# Approximate values from a learned model for known or invented materials (not first-principles results)

## Sr2Zn2As3 (strontium zinc arsenide) (space group C2/m, No. 12), germanium incorporated on the arsenic sublattice (Ge_As)
ML-r2SCAN with HSE06 band edges results
remark: further charges may be stable
acceptor ionization energy (0/-1): 0.1 eV

## largely disordered PtZr/HfO2 interface
ML-DFT-r2SCAN results
remark: a learned potential made the glass
unrelaxed work of separation: 3.8 J/m2

## IrGe4As3 (space group P1), (1-10) surface, from the bulk band edges
ML-DFT-HSE06 results
ionisation energy: 4.9 eV

## MnZrC (space group Imma)
ML-DFT-PBEsol results
formation energy from the elements: -0.4 eV per atom

## amorphous Sb13In4Se71Ti12
ML-r2SCAN with HSE06's shift results
remark: a learned potential made the glass; this method failed a lab check
estimated band gap energy by the Tauc method: 1.3 eV

## CrTiMoO6 (chromium titanium molybdenum oxide) (space group P-42_1m, No. 113)
ML-r2SCAN+U results
G-modulus: 117 GPa

## In0.1875Al0.0625Ga0.75As/GaSb0.75As0.25 heterojunction, pseudomorphic on GaAs(001)
ML-HSE06+SOC results
remark: this method failed a lab check
conduction band offset ΔEc (positive if lower in In0.1875Al0.0625Ga0.75As): 0.3 eV

## interface between HfGe2 and InAs(110)
ML-DFT-r2SCAN results
interfacial energy per unit area (γ_int): 0.4 J/m2

## BaMg5Sb4 (barium magnesium antimonide) (space group P-3m1, No. 164)
ML-DFT-HSE06 results
electronic contribution to the dielectric constant: 10

## amorphous (Zr0.71Ti0.15Si0.14)O2
ML-r2SCAN+rVV10 results
remark: a learned potential made the glass
modulus of elasticity: 126 GPa

## BaSb4O4(SO4)2(OH)2·2H2O (space group C2/c)
ML-r2SCAN+rVV10 results
G-modulus: 20 GPa

## GaO3 (space group I4/m)
ML-DFT-r2SCAN results
electronic contribution to the dielectric constant: 3.2

## LuMgAuSe3 (space group R3m)
ML-HSEsol results
εs: 10

## Ga0.875Al0.125P/Ga0.8125In0.1875P heterojunction, pseudomorphic on GaP(001)
ML-HSE06+SOC results
remark: this method failed a lab check
valence band offset ΔEv (positive if lower in In0.1875Ga0.8125P): -0.2 eV

## Rb2PdCl6 (space group Fm-3m), S on Cl's site
ML-r2SCAN with HSE06 band edges results
remark: further charges may be stable
acceptor ionization energy (0/-1): 2.7 eV

## Ti9AlSi3Mo3W7 (space group P4/mmm, No. 123)
ML-DFT-PBEsol results
formation energy from the elements: -0.3 eV per atom

## amorphous indium-tellurium (49 at.% In and 51 at.% Te)
ML-r2SCAN with HSE06's shift results
remark: a learned potential made the glass; this method failed a lab check
estimated band gap energy by the Tauc method: 1.0 eV

## YbGeF6 (space group R-3, No. 148)
ML-DFT-r2SCAN results
electron-phonon resistivity at 300 K: 46 uOhm cm

## LaSc0.25Ga0.75O3/Sr0.5Ba0.5TiO3 heterojunction, pseudomorphic on LSAT(001)
an ML model of a dielectric-dependent hybrid+SOC results
remark: this method failed a lab check
valence band offset ΔEv (positive if lower in Ba0.5Sr0.5TiO3): -0.3 eV

## Sc3PbC (scandium lead carbide) (space group Pm-3m, No. 221)
ML-r2SCAN, quasi-harmonic to first order results
r2SCAN-calculated average linear thermal expansivity at T = 300 K: 9 ppm/°C

## LiBa2Ag16 (space group R3m), (01-15) surface
ML-DFT-r2SCAN results
γ_surf: 0.8 J/m2

## Hg7Hf2O11 (space group C222)
ML-DFT-HSE06 results
estimated electronic band gap: 2.4 eV

## amorphous Y0.9Si0.1O0.94N0.4 on InAs
ML-r2SCAN with hybrid band edges results
remark: a learned potential made the glass; this method failed a lab check
conduction-band offset ΔEc (Y0.9Si0.1O0.94N0.4 relative to InAs): 2.7 eV

## intermetallic ZrMnPt2(111) surface (space group P4/mmm, No. 123)
an ML model of the study of adsorption in HSE06+D4 (starting from r2SCAN's structures) results
ΔE_S* (HSE06+D4): -2.3 eV